Surrogate-model predictions

zinc-blende ZnS, complex of Al on the Zn site and substitutional W on the Zn sublattice by ML-predicted HSE06 (remark: shallow levels aren't counted) => thermodynamic +3/+2 level above the valence band 1.16 eV